compound, space group, theory, remark, result
a-Si24.8B15.8O31.5N27.9, -, ML-r2SCAN+rVV10, a learned potential made the glass, formation energy per atom (E_form) -1.86 eV/atom
triclinic Ba2Ta3Al3MoO17, "P1, triclinic", ML-r2SCAN+rVV10, -, predicted bandgap energy 3.01 eV